Machine-learned estimates follow: all values approximate what the named method would give, and none is a calculation or measurement. Some random noise has been added.

Evaluating the binding energy (cost of moving the two defects far apart, all species neutral) for the N adatom directly beside Sr on the Te sublattice in monolayer MoTe₂ with ML-DFT-HSE06 gives about 2.96 eV.
For reference, the ML-DFT-HSE06 pair binding energy for Te substituting for S directly beside an added Mo atom on top of the layer in monolayer WS₂ (remark: all defects neutral) is -0.4 eV.
What does ML-DFT-HSE06 give for the E_bind (energy cost of separating the pair) for neutral defects of the (Ni_i–S_O) defect complex in sinoite (Si2N2O)? 0.2 eV.
The complex binding energy for neutral pair from neutral constituents (isolated defects minus complex) that ML-DFT-HSE06 assigns to the N_i–Mg_Al complex in θ-Al2O3 (#12) is 1.7 eV.
We report the ML-DFT-HSE06 binding energy (positive if they attract) (between neutral defects) for substitutional Br on the O site adjacent to substitutional Br on the O site in monoclinic IGZO (InGaZnO4) (P2/m, No. 10, ordered alloy phase) as about -0.1 eV.
Going by ML-DFT-HSE06, the binding energy of the complex (neutral defects, positive = bound) for an antimony–phosphorus defect pair (Sb_O–P_In) in bixbyite In2O3 should be about 2.03 eV.
The ML-DFT-HSE06 functional places the binding energy for neutral defects (positive if bound) for the Co–W complex (Co(i)–W(i)) in α-quartz GeO2 at 1.8 eV.
The ML-DFT-HSE06 functional places the complex binding energy for neutral pair from neutral constituents (positive = bound) for a Mo self-interstitial adjacent to Br substituting for S (Mo(i)–Br(S)) in 2H-moly disulfide (P63/mmc, No. 194) at 0.0 eV.
Within the ML-DFT-HSE06 approximation, the Eb (neutral defects, energy released on pairing) for the vacancy-Sc pair (V(In)–Scᵢ) in InP takes the value about 4.4 eV.
The ML-DFT-HSE06 data give the E_b (neutral pair from neutral constituents, positive if bound) for a complex of bromine on the sulfur site and bismuth on the sulfur site in 2H-molybdenum disulphide as 0.81 eV.
ML-DFT-HSE06 puts the binding energy (positive if they attract) (between neutral defects) for the palladium-silicon pair (Pd(Ga)–Si(O)) in beta-gallium sesquioxide (C2/m, No. 12) at about 3.0 eV.
With exchange and correlation described by ML-DFT-HSE06, the complex binding energy (sum of the two neutral formation energies minus that of the neutral pair) for the nearest-neighbour pair of substitutional H on the Se site and an extra Zr atom on the monolayer in monolayer WSe₂ is 2.3 eV.
